Using Mn4Fe3Si2Ge3O17? Its ML-estimated elastic stiffness constant C33 is 220 GPa.

Using KZn3Cl7? Its ML-estimated elastic constant C11 is 52 GPa.

Using Pr4Ge3O4? Its ML-estimated band gap is 0.77 electron volts.

Using LuBi2Te4Cl (P4/mmm, #123)? Its ML-estimated c-axis lattice constant is 26.13 Å.

Using Zn4ErYb3O10? Its ML-estimated relative permittivity is 13.6.

Using Mn0.54Fe0.46? Its ML-estimated elastic constant C44 is 123 GPa.

Using Cs2TeBr5.96Cl0.04? Its ML-estimated band gap is 1.8 electron volts.

Using K2.2Rb0.8Sb2Au3? Its ML-estimated lattice thermal conductivity is 0.53 W/m·K.